# ML estimates

YMnSi4BiO12 (Cmme) was studied in ML-r²SCAN+U, where its mh equals 23.9 m0.